Please note that all values here are machine-learned estimates of the indicated method's results, not actual calculations or measurements. Some random noise has been added.

Going by ML-predicted HSE06, the Eb for neutral pair from neutral constituents (positive means attraction) for the N–Ru complex (Nᵢ–Ruᵢ) in rutile germanium(IV) oxide (P4₂/mnm, #136) should be 3.6 eV.
For a system consisting of the oxygen-bromine pair (O_i–Br_O) in cuprite Cu2O, the ML-predicted HSE06 binding energy (neutral pair from neutral constituents, positive if bound) is 1.52 eV.
Modelling silicon on the oxygen site neighboring iron at an interstitial site in C-type scandium sesquioxide with ML-predicted HSE06, one finds that the pairing energy (neutral pair from neutral constituents, positive = bound) is 3.3 eV.
For a defect pair of a F interstitial defect and a substitutional Mn impurity at the Ti site in rutile (titanium dioxide), the ML-predicted HSE06 pairing energy for neutral defects (positive = bound) is 1.1 eV.
For the Se-S pair (Se_Te–S_i) in zincblende cadmium telluride (#216), we find the ML-predicted HSE06 binding energy of the complex for neutral defects (positive means attraction) to be 0.4 eV.
